Surrogate-model predictions

[estimated r2SCAN+rVV10] Ni3Se2(01-12)/ZnTe(100) (remark: this method failed a lab check: work of separation): work of separation = 1.15 J/m²
[estimated r2SCAN+rVV10] P63/mmc NiSb(10-10) on Pnma HfSi(001): work of separation = 1.75 J/m²